Approximate values: calculated results with some random noise added.

The entry for In₀.₅Al₀.₅As on (001) In₀.₅Ga₀.₅As with C substitution for As at the interface (1.44×10¹⁴ cm⁻²) records the approximate r2SCAN meta-GGA bulk-to-interface segregation energy ΔE_seg (In₀.₅Al₀.₅As bulk reference) as about -0.10 eV.
Turning to P replacing Ge or Si at the interface between Ge and the Si(110) substrate (0.8×10¹⁴ cm⁻²), the approximate r2SCAN meta-GGA ΔE_seg (bulk Si → interface) amounts to about 0.0 eV.
Density functional theory with approximate r2SCAN meta-GGA puts the ΔE_seg (bulk Ge → interface) for an interstitial H atom at the Si₀.₅Ge₀.₅-on-Ge(001) interface (1.55×10¹⁴ cm⁻²) (remark: the alloy is an ordered stand-in) at about -0.17 eV.
The ΔE_seg (bulk Si → interface) that approximate HSE06 hybrid DFT assigns to an interstitial Na atom at the Si₀.₇₅Ge₀.₂₅-on-Si(110) interface (1.19×10¹⁴ cm⁻²) (remark: the alloy is an ordered stand-in) is about -0.14 eV.
Within the approximate HSE06 hybrid DFT approximation, the bulk-to-interface segregation energy ΔE_seg (Si₀.₇₅Ge₀.₂₅ bulk reference) for substitutional Al on Ge or Si sites at the Si₀.₇₅Ge₀.₂₅/Si(110) interface (1.19×10¹⁴ cm⁻²) (remark: the alloy is an ordered stand-in) takes the value 0.05 eV.
Applied to an interstitial H atom at the Si₀.₅Ge₀.₅-on-Ge(001) interface (1.55×10¹⁴ cm⁻²) (remark: the alloy is an ordered stand-in), approximate HSE06 hybrid DFT gives the ΔE_seg (bulk Ge → interface) as about -0.1 eV.
The value we adopt for the approximate HSE06 hybrid DFT bulk-to-interface segregation energy ΔE_seg (Si₀.₅Ge₀.₅ bulk reference) of substitutional Ga on Ge or Si sites at the Si₀.₅Ge₀.₅/Si(110) interface (1.19×10¹⁴ cm⁻²) (remark: the alloy is an ordered stand-in) is 0.04 eV.
